compound, symmetry, system, method, remark, result
SrO2 (strontium peroxide), #139, N_O center, "an ML model of the study of a defect (r2SCAN, against HSE06's band edges)", further charges may be stable, defect formation energy at mid-gap under the most favorable growth conditions 2.85 eV
Zn13Ga2O16, #139, "Li_Zn center, in the growth limit that most favours this defect", ML-r2SCAN with HSE06 band edges, further charges may be stable, formation energy (E_F = E_g/2) 0.20 eV